At the ML-r2SCAN level, the CuZn<sub>3</sub>O<sub>3</sub>(001) surface (space group Pm, monoclinic) shows a γ<sub>surf</sub> of 0.71 J m⁻².
According to ML-r2SCAN, PrMoO<sub>4</sub>Cl (space group P2<sub>1</sub>/c, monoclinic) has an electron band mass of 2.9 m_0.
At the ML-r2SCAN+rVV10 with HSE06 band edges level, Zr (0001)/In<sub>2</sub>O<sub>3</sub> (01−12) (corundum type) shows an n-SBH of -0.57 eV.
According to ML-r2SCAN+rVV10, amorphous ZnO-In<sub>2</sub>O<sub>3</sub>-SnO<sub>2</sub> (molar ratio 61.6:25.8:12.6) (remark: a learned potential made the glass) has a per-atom formation energy of -1.67 eV/atom.